Neural-network predictions for real and hypothetical materials:

junction between In0.75Ga0.25As0.75P0.25 and InGaAs (56.25% In), pseudomorphic on InP(110)
functional: ML-HSE06 with spin–orbit coupling
remark: this method failed a lab check
electron barrier from the first layer into the second: 0.0 eV

Nb3VTe8 (P-6m2)
functional: ML-r²SCAN+rVV10
formation energy: -0.5 eV per atom

Rb3YAc2Te6 (C2/m)
functional: ML-DFT-r2SCAN
hole mass: 0.8 m_e

Ni12Ir3Au (Fm-3m), (100)-oriented surface
functional: an ML model of the study of adsorption in HSE06 (starting from r²SCAN+rVV10's structures)
adsorption energy of Cl by HSE06: -1.4 eV

amorphous Si–Mg–Sc–O (19.8 at.% Si, 10.7 at.% Mg, 7.6 at.% Sc and 61.8 at.% O)
functional: ML-DFT-r2SCAN
remark: a learned potential made the glass
estimated gap with tail states: 4.3 eV

Sr4In8GeMo3O24 (P-1), B at the Ge position
functional: ML-r²SCAN with HSE06 band edges
remark: further charges may be stable
transition level above valence band (0/-1): 1.0 eV

Cs4BeSb2 (R-3m), Sb and Be on each other's sites, charge: 0
functional: ML-r²SCAN+rVV10
energy to exchange two nearby atoms: 2.3 eV

P6/mmm YCu5(0001) on Pbca HfO2(011)
functional: ML-r²SCAN+rVV10
remark: this method failed a lab check
work of separation: 1.8 J/m²

Yb2Zr2O7 (P-1)
functional: ML-r²SCAN+rVV10
bulk modulus: 164 GPa

LiZnTiVN4 (I-4), (321)-oriented surface
functional: ML-DFT-r2SCAN
surface energy: 1.9 J/m²

YAl3Tc16Sn8 (R-3c), (0001) surface
functional: ML-RPBE
adsorption energy of N by RPBE: -0.6 eV

TaAs2 (20-1) [C2/m]/Li2CN2 (101) [I4/mmm] contact
functional: ML-r²SCAN+rVV10 with HSE06 band edges
remark: this method failed a lab check
electron barrier: 3.4 eV

Ru4GaGe3 (P4/mmm)
functional: ML-r²SCAN+rVV10
shear modulus: 81 GPa

PbReO4Cl (Pmn21)
functional: ML-DFT-r2SCAN
formation energy: -1.7 eV per atom

AgNiAsS3 (P212121), Ni on As's site
functional: ML-DFT-HSE06
remark: further charges may be stable
transition level above valence band (0/-1): 0.8 eV

amorphous Zr–La–Hf–O–N (27.3 at.% Zr, 8.3 at.% La, 4 at.% Hf, 31.4 at.% O and 29 at.% N)
functional: ML-r²SCAN+rVV10
remark: a learned potential made the glass
formation energy: -2.7 eV/atom

LuF3 (Pm-3m), (310) surface, from the bulk band edges
functional: ML-DFT-r2SCAN
ionization energy: 10.2 eV

Cu2ZnGeS4 (001) [I-42m]/Cs2ZrCl6 (110) [Fm-3m]
functional: ML-r²SCAN+rVV10 with HSE06 band edges
valence offset (film less substrate): 3.5 eV

Hf24Si7CO64 (P-42m)
functional: ML-DFT-PBEsol
shear modulus: 75 GPa

CsRb2BO3 (Pmmn)
functional: ML-DFT-HSE06
estimated band gap: 4.1 eV

amorphous Si40Al34Zr26 oxynitride with 22% N
functional: ML-r²SCAN with HSE06's shift
remark: a learned potential made the glass; this method failed a lab check
estimated Tauc gap: 4.3 eV

ScW4P5 (P-62m), (20-21)-oriented surface
functional: ML-DFT-r2SCAN
work function: 4.5 eV

Tl3Mo2Br9 (P63/mmc)
functional: ML-r²SCAN+U+rVV10 and HSE06
static dielectric constant: 12

MgFe23P2O31 (P212121), interstitial O
functional: ML-DFT-HSE06
remark: further charges may be stable
transition level above valence band (+1/0): 0.4 eV